Machine-learning estimates, not calculations

According to ML-r2SCAN, manganese migration by the interstitial mechanism in ZnO (space group P63mc) (wurtzite, charge +4) has a migration barrier of 1.29 eV. According to ML-predicted r2SCAN, Cl on interstitial sites carrying total charge +3 in TiO2 (rutile) has an energy barrier for diffusion (excluding formation) of 1.21 eV. According to ML-estimated r2SCAN, C migration by the interstitial mechanism in AlAs (space group F-43m) (zinc-blende, charge -1) has a migration energy of 1.01 eV. According to estimated r2SCAN, migration of interstitial palladium in ZnTe (space group F-43m) (zinc-blende, charge +1) has a diffusion barrier of 0.26 eV. At the surrogate r2SCAN level, interstitial Pt atoms carrying total charge +1 in InP (space group F-43m) (zinc-blende) shows a hopping barrier for long-range diffusion of 0.64 eV. At the ML-predicted r2SCAN level, C-site Sn with an adjacent C vacancy carrying total charge -1 in SiC (3C) shows a migration energy of 5.99 eV. According to ML-predicted HSE06, the Cd interstitial in charge state +2 in Si3N4 (space group P63/m) (β-phase) has a kinetic barrier to long-range diffusion of 0.1 eV. According to ML-estimated HSE06, the -6 state of the Be_Zr–V_Zr complex in ZrO2 (space group P21/c) (monoclinic) has a migration barrier of 1.89 eV. At the ML-estimated r2SCAN level, interstitial Sr diffusion in GeO2 (space group P42/mnm) (rutile, charge +2) shows a migration enthalpy of 0.77 eV. According to ML-predicted HSE06, Zn migration by the interstitial mechanism in Ga2O3 (space group C2/m) (β-phase, charge 0) has a migration enthalpy of 0.43 eV.